| formula | functional | remark | result |
|---|---|---|---|
| ScGa2 on GaP(110) | ML-r2SCAN meta-GGA | - | interfacial energy 0.52 J m⁻² |
| amorphous Zr0.77P0.2Hf0.03 | ML-r2SCAN meta-GGA | a learned potential made the glass | energy of formation ΔEf -0.55 eV/atom |
| body-centered cubic Mo(111) deposited on pyrochlore La2Sn2O7(100) | ML-r²SCAN+rVV10 with HSE06 band edges | this method failed a lab check | ΦBn 0.54 eV |
| CoSi2(110)/1L-GaS junction | ML-r²SCAN+rVV10 | - | unrelaxed work of adhesion 0.42 J m⁻² |